Estimates, from a fitted model

# ML-estimated mean atomic volume [Å³]; ML-estimated enthalpy of formation ΔH_f [eV/atom]
BaAg2P2O7 14.23 -2.23
FeMo3H11Br2O6 11.66 -0.90
CsYZnTe2.95S0.05 35.4 -1.28
LaPb2Te3 33.7 -0.88
Ca0.2Gd1.8Tl 29.3 -0.47
Cd2GaAgO4 14.53 -1.33
ErRb2AlGe4O12 15.16 -2.47
LuC3S3 19.25 -0.50